Machine-learning estimates, not calculations

{"compound": "Ca3Ti2O7(100) (Cmc21) covered by CaWO4(001) (I41/a)", "method": "ML-estimated r²SCAN+rVV10", "work of separation [J m⁻²]": 1.34}
{"compound": "HfO2(110) (Fm-3m) covered by FeCo(110) (Pm-3m)", "method": "ML-estimated r²SCAN+rVV10", "remark": "this method failed a lab check: work of separation", "work of separation [J m⁻²]": 1.61}
{"compound": "Pbcn Rh2S3(100) on R-3m LiRhO2(10-14)", "method": "ML-estimated r²SCAN+rVV10", "work of separation [J m⁻²]": 1.45}
{"compound": "Ca(001) coating on MgWO4(−111)", "method": "ML-estimated r²SCAN+rVV10", "remark": "this method failed a lab check: a work of adhesion's change between two substrates", "work of separation [J m⁻²]": 1.64}
{"compound": "LiH(100) (Fm-3m) covered by Pt3Si(11-1) (C2/m)", "method": "ML-estimated r²SCAN+rVV10", "remark": "this method failed a lab check: work of separation", "work of separation [J m⁻²]": 1.56}
{"compound": "Pm-3n Nb3Sn(100) on Fm-3m NaCl(110)", "method": "ML-estimated r²SCAN+rVV10", "remark": "this method failed a lab check: work of separation", "work of separation [J m⁻²]": 0.67}
{"compound": "C(100) (Fd-3m) covered by Cr5B3(001) (I4/mcm)", "method": "ML-estimated r²SCAN+rVV10", "remark": "this method failed a lab check: work of separation", "work of separation [J m⁻²]": 7.04}
{"compound": "Fd-3m C(111) on P42/mnm GeO2(101)", "method": "ML-estimated r²SCAN+rVV10", "work of separation [J m⁻²]": 5.34}
{"compound": "CdSe(0001)B (P63mc) covered by TiB2(10-11) (P6/mmm)", "method": "ML-estimated r²SCAN+rVV10", "remark": "this method failed a lab check: work of separation", "work of separation [J m⁻²]": 1.61}
{"compound": "ScPt3(100) (Pm-3m) covered by ScB2(11-20) (P6/mmm)", "method": "ML-estimated r²SCAN+rVV10", "work of separation [J m⁻²]": 4.4}
{"compound": "Si(111) (Fd-3m) covered by AlAs(111)A (F-43m)", "method": "ML-estimated r²SCAN+rVV10", "work of separation [J m⁻²]": 1.85}
{"compound": "InP(110) (F-43m) covered by Fe3Al2Si4(010) (Cmcm)", "method": "ML-estimated r²SCAN+rVV10", "remark": "this method failed a lab check: work of separation", "work of separation [J m⁻²]": 1.68}
{"compound": "CaSnO3(01-12) (R-3) covered by Ir(110) (Fm-3m)", "method": "ML-estimated r²SCAN+rVV10", "remark": "this method failed a lab check: work of separation", "work of separation [J m⁻²]": 1.83}
{"compound": "Cu3Au(111) coating on Zr-ended SrZrO3(101)", "method": "ML-estimated r²SCAN+rVV10", "remark": "this method failed a lab check: a work of adhesion's change between two substrates", "work of separation [J m⁻²]": 1.05}
{"compound": "GaSb(110) (F-43m) covered by Cu2CdSiTe4(110) (I-42m)", "method": "ML-estimated r²SCAN+rVV10", "work of separation [J m⁻²]": 0.67}
{"compound": "Hf2Si(001) (I4/mcm) covered by MgAg(100) (Pm-3m)", "method": "ML-estimated r²SCAN+rVV10", "work of separation [J m⁻²]": 2.99}
{"compound": "CuCl(100) (F-43m) covered by SrPd5(10-10) (P6/mmm)", "method": "ML-estimated r²SCAN+rVV10", "remark": "this method failed a lab check: work of separation", "work of separation [J m⁻²]": 1.38}
{"compound": "In(101) (I4/mmm) covered by LaMg3(110) (Fm-3m)", "method": "ML-estimated r²SCAN+rVV10", "work of separation [J m⁻²]": 1.68}
{"compound": "CuScO2(11-20) (P63/mmc) covered by CaS(100) (Fm-3m)", "method": "ML-estimated r²SCAN+rVV10", "work of separation [J m⁻²]": 1.1}
{"compound": "Au(111) (Fm-3m) covered by SrPd2(100) (Fd-3m)", "method": "ML-estimated r²SCAN+rVV10", "work of separation [J m⁻²]": 2.29}
{"compound": "Pnma GeS(100) on Pbcn AlTaO4(001)", "method": "ML-estimated r²SCAN+rVV10", "work of separation [J m⁻²]": 0.39}
{"compound": "Fd-3m LiGa(111) on P21/c BaO2H2(001)", "method": "ML-estimated r²SCAN+rVV10", "remark": "this method failed a lab check: work of separation", "work of separation [J m⁻²]": 0.94}
{"compound": "NaCl(100) (Fm-3m) covered by NbGa3(101) (I4/mmm)", "method": "ML-estimated r²SCAN+rVV10", "remark": "this method failed a lab check: work of separation", "work of separation [J m⁻²]": 0.37}
{"compound": "Fm-3m Cu(110) on Cmcm Ta3N5(023)", "method": "ML-estimated r²SCAN+rVV10", "remark": "this method failed a lab check: work of separation", "work of separation [J m⁻²]": 1.74}